Estimates, from a fitted model

For each compound: ML-estimated band gap E_g [electron-volts]; ML-estimated bulk modulus B [gigapascals]; ML-estimated enthalpy of formation [eV/atom]
Nd4VAg3Au2O13 = 2.2, 115, -2.2
Hf0.8Nb3.2VS8 = 0.08, 94, -1.4
Cs4Si(SbSe3)4 = 1.5, 15.4, -0.70
monoclinic Mg0.39Ga1.61O3 (C2/m) = 5.1, 169, -2.4
AlO2NCl4 = 3.8, 9.6, -1.1
Eu0.15Sr0.85MgSiS4 = 2.9, 48.2, -1.6
orthorhombic LiIn0.85Ga0.15Se2 (Pna21) = 2.7, 36.4, -1.0
SnZr0.63Ti0.37Se3 = 0.8, 32.2, -1.0